Surrogate-model predictions

When a single Sb atom replacing Si immediately neighbouring a single K interstitial in quartz (SiO2) (P3221) is calculated with ML-predicted HSE06 (remark: shallow levels aren't counted), the thermodynamic charge transition level (0/-2) from the valence band is 7.03 eV.